Values estimated by a neural network for real and hypothetical materials (not simulated directly).

crystal & symmetry & theory & predicted band gap [eV] \\
\hline
BaAu$_4$ & Fmmm & ML-DFT (r2SCAN) & 0.00 \\